Approximate values from a learned model for materials that may not exist

ML-r2SCAN run on triclinic SrGd2Pu2ZnSiB2 (P1) finished: ωp,min = 0.73 eV
ML-r2SCAN run on tetragonal FeRh2Pd (P4/mmm) finished: ωp,min = 5.53 eV
ML-r2SCAN run on tetragonal Mo3Sb (P42/n) finished: ωp,min = 2.28 eV
ML-r2SCAN run on monoclinic La3YAl5Ni2 (C2/m) finished: ωp,min = 2.28 eV